Surrogate-model predictions

Task: estimate the ML-estimated r2SCAN+rVV10 result for fcc palladium (110)/monoclinic gallium telluride (201̄) (remark: this method failed a lab check: work of separation).
Answer: work of separation 1.55 J/m^2

Q: What does ML-estimated r2SCAN+rVV10 give for A15 trichromium silicide (100)/kagome CoSn (0001)?
A: The work of separation is 4.56 J/m^2.

Q: What does ML-estimated r2SCAN+rVV10 give for orthorhombic Pd₃S (111)/α-W (100)?
A: The work of separation is 5.06 J/m^2.

Task: estimate the ML-estimated r2SCAN+rVV10 result for Fm-3m Ni(111) on P63/mmc Mg(0001).
Answer: work of separation 2.98 J/m^2